According to ML-r²SCAN, monoclinic Cu₅MoO₄ (copper molybdenum oxide) (C2/c) has a bulk elastic modulus of 110 GPa. At the ML-r²SCAN level, tetragonal intermetallic Nb₄PdGa (P4/mcc) shows a bulk elastic modulus of 186 GPa. According to ML-r2SCAN+U, cubic NaZrV₆Te₉O₅ (P2₁3) has a bulk elastic modulus of 39.6 GPa. According to ML-r2SCAN+rVV10, monoclinic RuSc₂Ge₆SbTe₁₂ (Cc) has a bulk elastic modulus of 39.8 GPa. According to ML-PBEsol, rhombohedral Zr₆Be₂BN₆ (R-3m) has a bulk elastic modulus of 248 GPa. According to ML-r2SCAN+rVV10, cubic Pt₃₂VP₃₁ (platinum vanadium phosphide) (P-43m) has a bulk elastic modulus of 187 GPa. According to ML-r2SCAN+rVV10, monoclinic Na₂PtS₃ (sodium platinum sulfide) (C2/m) has a bulk elastic modulus of 58 GPa. At the ML-PBEsol level, Sr2In3N2 (I4/mmm) shows a bulk elastic modulus of 65 GPa. According to ML-r2SCAN+rVV10, tetragonal trimercury dinitride (Hg₃N₂) (P4₂/nmc) has a bulk elastic modulus of 55 GPa. At the ML-r²SCAN level, Mg8Nb8P9N4 (C2/m) shows a bulk elastic modulus of 140 GPa. According to ML-r²SCAN, SrY4Si3Ni9Ag (P1) has a bulk elastic modulus of 110 GPa. At the ML-r²SCAN level, rhombohedral Ca₃MgTe₄ (calcium magnesium telluride) (R-3m) shows a bulk elastic modulus of 41.8 GPa. At the ML-r2SCAN+rVV10 level, trigonal Ti₅Te₆Se₄ (P-3m1) shows a bulk elastic modulus of 32.6 GPa. According to ML-r²SCAN, tetragonal Sc₅Si₂Se₃ (I4₁/amd) has a bulk elastic modulus of 84 GPa. According to ML-r²SCAN, Sc6Ga2CO (P4/mmm) has a bulk elastic modulus of 109 GPa. According to ML-r²SCAN, orthorhombic intermetallic Sc₃NbNi₄ (Pmna) has a bulk elastic modulus of 128 GPa.